# Predictions of a model fitted to DFT for possibly hypothetical materials (not simulated directly)

[ML-r2SCAN with HSE06 band edges] gallium aluminum nitride (Ga₂AlN₃) (Imm2), silicon-for-aluminum substitution, under the most favorable growth conditions for the defect (remark: further charges may be stable): defect formation enthalpy with the Fermi energy at midgap = -0.58 eV
[ML-r2SCAN+rVV10 with HSE06 band edges] ordered Cd₀.₂₅Zn₀.₇₅Te (P4̄3m), aluminum-for-zinc substitution, under the most favorable growth conditions for the defect (remark: further charges may be stable): defect formation enthalpy with the Fermi energy at midgap = 0.17 eV